Surrogate-model predictions for real and hypothetical materials (not calculations)

ML-r2SCAN+rVV10 gives Fr$_2$KTaPo$_4$ [P2$_1$2$_1$2, orthorhombic] an estimated minimum direct band gap with spin-orbit coupling of 0.9 eV. ML-r2SCAN+U gives NaNiFeF$_6$ [P$\bar{3}$1c, trigonal] a vibrational free energy F$_{vib}$ at T = 100 K of 50 meV per atom. ML-r2SCAN+U gives SrMgCu(PO$_4$)$_2$ [Cm, monoclinic] a mass per unit volume of 3.9 g/cm³. ML-r²SCAN gives Sr$_2$Pa$_6$CuO$_{18}$ [Pmc2$_1$, orthorhombic] a density of states effective mass of holes of 7 m_e.